Values estimated by a neural network (not simulated directly):

With ML-DFT-HSE06, we obtain for amorphous silicon strontium lanthanum aluminum oxide (Si₀.₄₆Sr₀.₂₇La₀.₂₂Al₀.₀₅O₁.₅₉₅) (remark: a learned potential made the glass) an estimated gap with tail states of 5.53 eV.